Output of a DFT surrogate for real and hypothetical materials (not calculations):

compound	symmetry	theory	remark	result
InP/Al0.6875Ga0.3125As on InP(001)	-	ML-HSE06 with spin–orbit coupling	this method failed a lab check	valence band offset of the first layer with respect to the second layer -0.24 eV
orthorhombic Ba2Ir3 intermetallic	P212121, No. 19	ML-DFT (r2SCAN)	-	formation energy per atom -0.26 eV atom⁻¹
rhombohedral Al2O3 (0001) covered by orthorhombic NiSi (011)	-	ML-r2SCAN+rVV10 with HSE06 band edges	this method failed a lab check	n-type Schottky barrier height 4.09 eV
triclinic Ag2Zn3Ga intermetallic	P-1, No. 2	ML-DFT (r2SCAN)	without LO-TO splitting	ω_max(Γ) 212 1/cm
Pa3Mn3Cr2Sb3O19	P4/mmm	ML-r2SCAN+U	-	estimated E_g 1.04 eV
tetragonal lithium beryllium gallium selenide LiBe2GaSe4	I-42m, No. 121	ML-r2SCAN+rVV10	-	estimated E_g 2.87 eV
monoclinic PaPt2Sn intermetallic	P21/m, No. 11	ML-DFT (r2SCAN)	without LO-TO splitting	ω_max(Γ) 166 1/cm
trigonal Mg2Si3Ag6Hg3Se11S3	P3, No. 143	ML-r2SCAN+rVV10	without LO-TO splitting	ω_max(Γ) 521 1/cm